Estimates for ideal, clean interfaces

Formula; Theory; Remark; Work of separation [J/m²]
Nb3Pt(111) grown on Mg(10-10); ML-r2SCAN+rVV10; -; 2.74
TmTl(111) grown on B6As(01-12); ML-r2SCAN+rVV10; this method failed a lab check: work of separation; 2.53
Mo5Si3(110) grown on HfH2(112); ML-r2SCAN+rVV10; -; 2.93
Sc2Si2O7(110) covered by Bi(0001); ML-r2SCAN+rVV10; this method failed a lab check: a work of adhesion's change between two substrates; 0.27
HfC(100) grown on PrBr3(11-20); ML-r2SCAN+rVV10; this method failed a lab check: work of separation; 0.33
CaZn2As2(0001) grown on BeSe(110); ML-r2SCAN+rVV10; -; 0.42
LaNi2(100) grown on cubic LaAlO3(110); ML-r2SCAN+rVV10; this method failed a lab check: work of separation; 1.48
I4/mmm Y2BiO2(001) on P6/mmm YB2(11-20); ML-r2SCAN+rVV10; -; 2.22
LiCl(110) covered by Sb(0001); ML-r2SCAN+rVV10; this method failed a lab check: a work of adhesion's change between two substrates; 0.24
I-42d MgGeAs2(001) on F-43m ZnTe(100); ML-r2SCAN+rVV10; -; 1.37
Pa-3 ZnSe2(110) on P63/mmc LiO(10-12); ML-r2SCAN+rVV10; -; 0.54
P6/mmm TaB2(10-12) on P63/mmc Ru(10-10); ML-r2SCAN+rVV10; -; 4.69
V3S(110) grown on MnO(100); ML-r2SCAN+rVV10; this method failed a lab check: work of separation; 2.22
Cmcm TaB(111) on P-62m NaO(10-10); ML-r2SCAN+rVV10; this method failed a lab check: work of separation; 2.93
SrNbO3(010) grown on InP(100); ML-r2SCAN+rVV10; this method failed a lab check: work of separation; 1.68
P63/mmc C(0001) on Fm-3m SnTe(111); ML-r2SCAN+rVV10; this method failed a lab check: work of separation; 0.27
NbIr3(111) grown on ZnSiO3(100); ML-r2SCAN+rVV10; this method failed a lab check: work of separation; 2.07
I4/mmm Hf3Te2(001) on Fm-3m GeTe(100); ML-r2SCAN+rVV10; this method failed a lab check: work of separation; 0.3
LaZn5(0001) grown on Ta2GaC(0001); ML-r2SCAN+rVV10; -; 4.28
Ga2Te5(121) grown on Ba2ZnO3(001); ML-r2SCAN+rVV10; -; 1.16
TaB(111) grown on Ti2N(110); ML-r2SCAN+rVV10; -; 4.27
Pm-3m NdB6(111) on P63/mcm Ta5N6(0001); ML-r2SCAN+rVV10; -; 2.16
AcH2(111) grown on ScSi(010); ML-r2SCAN+rVV10; -; 1.48
YSi(001) grown on NbPd3(001); ML-r2SCAN+rVV10; -; 3.23